Estimated by a model fitted to DFT

Substitutional La on the Ga site adjacent to substitutional Si on the Ga site (La_Ga–Si_Ga) in alpha-gallium(III) nitride was studied in ML-predicted HSE, where its binding energy (positive if they attract) (between neutral defects) equals 0.21 eV.
Substitutional Si on the O site adjacent to an O-site vacancy (Si_O–V_O) in o-hafnia [Pca21, No. 29] was studied in ML-predicted HSE, where its binding energy (positive if they attract) (Si_O(-2) + v_O(+2) → Si_O–v_O(0)) equals 2.45 eV.
Interstitial La adjacent to vanadium at an interstitial site in A-lanthana was studied in estimated HSE, where its binding energy (positive if they attract) (La_i(+1) + vanadium_i(-1) → La_i–vanadium_i(0)) equals 1.16 eV.
Within surrogate HSE, substitutional Ga on the Hf site adjacent to substitutional Na on the Hf site (Ga_Hf–Na_Hf) in ordered Hf0.5Zr0.5O2 [Pc, No. 7] (chemically ordered alloy) is found to have a binding energy (positive if they attract) (Ga_Hf(-1) + Na_Hf(-1) → Ga_Hf–Na_Hf(-2)) of 0.69 eV.
Substitutional Cd on the Si site adjacent to a Si-site vacancy (Cd_Si–V_Si) in 4H-silicon carbide [P63mc, No. 186] was studied in ML-predicted HSE, where its binding energy (positive if they attract) (Cd_Si(+1) + v_Si(0) → Cd_Si–v_Si(+1)) equals 1.51 eV.
Within ML-HSE, substitutional Cd on the Zr site adjacent to substitutional Ge on the Zr site (Cd_Zr–Ge_Zr) in monoclinic zirconium dioxide is found to have a binding energy (positive if they attract) (Cd_Zr(-2) + Ge_Zr(-2) → Cd_Zr–Ge_Zr(-4)) of -0.38 eV.
Within ML-predicted HSE, substitutional F on the O site adjacent to substitutional Lu on the Al site (F_O–Lu_Al) in α-aluminum oxide is found to have a binding energy (positive if they attract) (F_O(-1) + Lu_Al(0) + e⁻ → F_O–Lu_Al(-2)) of 1.71 eV.
Within estimated HSE, substitutional P on the Al site adjacent to a La-site vacancy (P_Al–V_La) in rhombohedral perovskite LAO is found to have a binding energy (positive if they attract) (P_Al(+2) + v_La(-3) → P_Al–v_La(-1)) of 1.1 eV.
Within ML-HSE, substitutional Sc on the Al site adjacent to substitutional Sr on the Al site (Sc_Al–Sr_Al) in wurtzite aluminum nitride [P63mc, No. 186] is found to have a binding energy (positive if they attract) (between neutral defects) of 0.06 eV.
Within estimated HSE, Ba on Si's site next to interstitial Cu in α-quartz SiO2 [P3221] is found to have a binding energy (positive if they attract) (Ba_Si(0) + Cu_i(+1) → Ba_Si–Cu_i(+1)) of 2.67 eV.
Within ML-HSE, substitutional Mn on the Ti site adjacent to Cl at an interstitial site (Mn_Ti–Cl_i) in rutile titania is found to have a binding energy (positive if they attract) (Mn_Ti(+2) + Cl_i(+1) → Mn_Ti–Cl_i(+3)) of 0.04 eV.
Within estimated HSE, substitutional Y on the Ga site adjacent to Cr at an interstitial site (Y_Ga–Cr_i) in β-gallium(III) oxide is found to have a binding energy (positive if they attract) (Y_Ga(0) + Cr_i(+2) → Y_Ga–Cr_i(+2)) of 0.07 eV.